Surrogate-model predictions

When the Cr_i-Mn_i pair in 4H-SiC is calculated with estimated HSE06 (remark: shallow levels aren't counted), the +3/+2 level, VBM-referenced is 0.5 eV.
We ran ML-estimated HSE06 on interstitial N beside O on the Si site in diamond cubic Si (remark: shallow levels aren't counted) and found that its +1/0 charge-state transition energy above the VBM is 0.67 eV.
We ran ML-estimated HSE06 on a complex of B at a Ti site and B in place of one Ti atom in rutile TiO2 (P42/mnm) (remark: shallow levels aren't counted) and found that its position of the +1/0 level above the VBM is 0.6 eV.
We ran estimated HSE06 on a nearest-neighbor pair of Re substituting for Ga and a Na_Ga substitution in β-Ga2O3 (remark: shallow levels aren't counted) and found that its ε(+2/+1) above the valence band maximum is 1.28 eV.
We ran ML-HSE06 on arsenic substituting for zirconium next to substitutional tantalum on the zirconium sublattice in monoclinic ZrO2 (remark: shallow levels aren't counted) and found that its E(0/-2) − E_VBM is 4.4 eV.
When the nearest-neighbour pair of Si at a site normally held by Zr and Ca substituting for Hf in HfZrO4 (Pc) (an ordered alloy) is calculated with estimated HSE06 (remark: shallow levels aren't counted), the position of the 0/-2 level above the VBM is 1.46 eV.
We ran estimated HSE06 on beryllium substituting for hafnium paired with a tungsten atom occupying a hafnium site in monoclinic HfO2 (P21/c) (remark: shallow levels aren't counted) and found that its -1/-2 thermodynamic level (from VBM) is 4.08 eV.
We ran estimated HSE06 on a nearest-neighbor pair of an extra, interstitial Cu atom and a vacancy on the B site in cubic BAs (F-43m) (remark: shallow levels aren't counted) and found that its -1/-2 charge-state transition energy above the VBM is 0.98 eV.
When Hf on Mo's site next to Re on Mo's site in bulk 2H-MoS2 is calculated with estimated HSE06 (remark: shallow levels aren't counted), the transition level above valence band (0/-1) is 0.2 eV.
When the Be_i defect immediately neighbouring a single N vacancy in w-AlN is calculated with surrogate HSE06 (remark: shallow levels aren't counted), the -1/-2 ionization level above the VBM is 5.38 eV.
When a complex of Mn in place of one Ga atom and a Cr_i interstitial in wurtzite GaN is calculated with ML-predicted HSE06 (remark: shallow levels aren't counted), the +1/0 charge-state transition energy above the VBM is 2.08 eV.
When B substituting for Ga next to K in place of one Ga atom in zinc-blende GaP (F-43m) is calculated with estimated HSE06 (remark: shallow levels aren't counted), the transition level above valence band (-1/-2) is 1.01 eV.